Rough figures, taken from calculations and perturbed at random

Crystal, Space group, Case, Theory, Remark, Result
monoclinic HfZrO4, "Pc, No. 7", "scandium–vacancy defect pair (Sc(Hf)–V(O)), ordered alloy structure", approximate hybrid DFT (HSE06), -, trap level Et − Ev (-/2-) 5.17 eV
o-HfO2, "Pca21, No. 29", carbon–titanium defect pair (C(O)–Ti(Hf)), approximate hybrid DFT (HSE06), -, binding energy of the complex for neutral defects (positive = bound) 0.74 eV
wurtzite GaN, P63mc, O on N's site next to interstitial N, approximate hybrid DFT (HSE06), -, binding energy of the complex for EF = Ev + Eg/2 (positive = bound) -0.23 eV
4H-SiC, -, sulfur–vacancy defect pair (S(C)–V(C)), approximate hybrid DFT (HSE06), -, trap level Et − Ev (+/0) 1.3 eV
alpha-quartz SiO2, -, germanium–hydrogen defect pair (Ge(Si)–H(i)), approximate hybrid DFT (HSE06), -, trap level Et − Ev (+/-) 4.42 eV
sapphire (Al2O3), -, magnesium–copper defect pair (Mg(Al)–Cu(i)), approximate hybrid DFT (HSE06), Mg_Al–Cu_i can rearrange into a lower defect, binding energy of the complex for EF = Ev + Eg/2 (positive = bound) 0.85 eV
Si2N2O, Cmc21, "Cr migration by the interstitial mechanism, orthorhombic, charge +1, unpaired electrons: 5", approximate DFT (r2SCAN), -, energy barrier for migration along [0 0 1] 0.26 eV
cubic C, "Fd-3m, No. 227", magnesium–phosphorus defect pair (Mg(C)–P(C)), approximate hybrid DFT (HSE06), -, "binding energy of the complex for p-type limit, EF = Ev (positive = bound) 0.08 eV"
cubic BN, "F-43m, No. 216", carbon–oxygen defect pair (C(N)–O(N)), approximate hybrid DFT (HSE06), at or just beyond a band edge in HSE06, trap level Et − Ev (0/2-) 5.87 eV
diamond-cubic Si, "Fd-3m, No. 227", "Mo(i) diffusion, neutral charge state", approximate DFT (r2SCAN), "At the highest saddle the closed shell isn't the lowest electronic state; If the spin changes on the way, to 2 unpaired electrons, the barrier in r2SCAN could be as low as 2.26 eV; If the spin changes on the way, to 2 unpaired electrons, the barrier in HSE06 could be as low as 2.20 eV; If the spin changes on the way, to 4 unpaired electrons, the barrier in r2SCAN in the smaller cell could be as low as 2.32 eV", Em (3D) 2.66 eV
quartz-type GeO2, -, yttrium–yttrium defect pair (Y(Ge)–Y(Ge)), approximate hybrid DFT (HSE06), Y_Ge–Y_Ge(-2) has rearranged away from the named sites; Y_Ge can rearrange into a lower defect, binding energy of the complex for Y(Ge)′ + Y(Ge)′ ⇌ (Y(Ge)–Y(Ge))′′ (positive = bound) -0.31 eV
monoclinic ZrO2, "P21/c, No. 14", fluorine–strontium defect pair (F(O)–Sr(Zr)), approximate hybrid DFT (HSE06), -, binding energy of the complex for F(O)• + Sr(Zr)′′ ⇌ (F(O)–Sr(Zr))′ (positive = bound) 0.62 eV